# Machine-learning estimates for known or invented materials (not simulated directly)

Q: What does ML-r2SCAN+rVV10 with HSE06 band edges give for Fm-3m CaTe(100) on I-42m Cu2CdSnS4(103)?
A: The valence-band offset (CaTe minus Cu$_{2}$CdSnS$_{4}$) is 0.15 eV.

Task: estimate the ML-r2SCAN result for the Ca-Cu-Zn compound CaCuZn$_{2}$ [Cmcm, #63].
Answer: plasma frequency 5.47 eV

Q: What does ML-r2SCAN+U give for the cadmium calcium niobium oxide Cd$_{2}$CaNbO$_{6}$ [Fm$\bar{3}$m, #225]?
A: The estimated band gap E$_{g}$ is 0.00 eV.

Task: estimate the ML-r2SCAN+rVV10 result for amorphous Pd57Al43 oxide (remark: a learned potential made the glass).
Answer: Young's modulus E 103 GPa

Q: What does ML-r2SCAN with HSE06 band edges give for Si on Ga's site in LiGaCl3 [Pnma] (remark: further charges may be stable)?
A: The (0/1+) thermodynamic transition level above the valence band edge is 3.39 eV.

Task: estimate the ML-r2SCAN+rVV10 result for Cmce Ga(100) on Fd-3m MgRh2O4(111), fit 3 (remark: this method failed a lab check).
Answer: W$_{sep}$ 2.75 J/m2

Q: What does ML-r2SCAN give for the Zn-Zr-In compound ZnZrIn$_{2}$ [P4/mmm, #123]?
A: The K$_{0}$ is 94 GPa.

Task: estimate the ML-r2SCAN result for Sn as a dilute alloying solute in Mn [I$\bar{4}$3m, #217].
Answer: dissolution energy from the elemental solute -0.26 eV

Task: estimate the ML-r2SCAN+rVV10 with HSE06 band edges result for tetragonal CoSn$_{2}$(100)/orthorhombic antiperovskite Sr$_{3}$SiO(010) (remark: this method failed a lab check).
Answer: barrier height Φ$_{Bn}$ 0.77 eV

Q: What does ML-HSE06 + spin-orbit coupling give for the interface of AlSb with InAlP (In fraction 0.5625), strained to AlAs$_{0.25}$Sb$_{0.75}$ (110) (remark: this method failed a lab check)?
A: The valence-band offset (AlSb minus In$_{0.5625}$Al$_{0.4375}$P) is 0.72 eV.

Task: estimate the ML-HSE06 result for Ca$_{3}$In$_{5}$Sb$_{4}$P$_{3}$ [Cm, #8].
Answer: estimated band gap E$_{g}$ 0.79 eV

Task: estimate the ML-r2SCAN+rVV10 result for a zinc-blende ZnTe(100)/rhombohedral SrNiF$_{6}$(11$\bar{2}$0) stack (remark: this method failed a lab check).
Answer: W$_{sep}$ 0.98 J/m2